formula & symmetry & theory & K$_{0}$ [GPa] \\
\hline
Ca1 Cu2 Ge1 & P6$_{3}$/mmc & ML-r²SCAN & 69 \\
B8 Nb7 O32 Re1 & I-42m & ML-r²SCAN+U & 257 \\
H6 In1 Pd9 Zn1 Zr1 & Cmcm & ML-r²SCAN & 160 \\
Ca3Rh4P4 & Immm & ML-r²SCAN & 127 \\
Lu1 O3 Ti1 & Pnma & ML-r²SCAN+U & 195 \\
wurtzite-stannite Ag$_{2}$HgSnS$_{4}$ & - & ML-r²SCAN+rVV10 & 57 \\
B2 La1 O6 Tb1 & R-3 & ML-r²SCAN+rVV10 & 135 \\
Be1 Ge2 Hf6 & P-62m & ML-r²SCAN & 132 \\
Ca2NbO4 & Pbam & ML-r²SCAN & 134 \\
MgRu2RhCo2 & P4mm & ML-r²SCAN & 178 \\
Cd4 Cu1 Pd1 & C2/m & ML-r²SCAN & 93 \\
In1 Se2 Sr1 & P4/mmm & ML-r²SCAN+rVV10 & 49.3 \\